According to ML-HSE06 with spin-orbit coupling, BiMoNTe [P4/nmm, No. 129] has an estimated E_gap of 0.00 eV.

At the ML-PBEsol level, the (01-12) face of YCo2ZnGe2 [P-3m1, No. 164] shows a surface formation energy of 1.41 J/m2.

According to ML-HSE06 + SOC, Al0.5625Ga0.4375As0.4375P0.5625/InP, pseudomorphic on GaAs0.8125Sb0.1875(001) (remark: this method failed a lab check) has a valence band offset of Al0.5625Ga0.4375As0.4375P0.5625 with respect to InP of -0.03 eV.

At the ML-r²SCAN level, Sr3Cu4Si2 [C2/m, No. 12] shows an intraband plasma frequency of 3.29 eV.

According to ML-HSE06, Li on Mg's site in SrLaMgTaO6 [Pc] (remark: further charges may be stable) has an E(+/0) - E_VBM of 0.78 eV.

At the ML-r2SCAN+rVV10 level, bilayer AsI3 (remark: this method failed a lab check) shows a separation work of 0.209 J/m2.

According to ML-r2SCAN+U and HSE06, NiTa2F12 [P-1, No. 2] has a high-frequency dielectric constant ε∞ of 2.26.

At the ML-r2SCAN+rVV10 level, Cs2PtGe2 [Pc, No. 7] shows an intraband plasma frequency of 1.50 eV.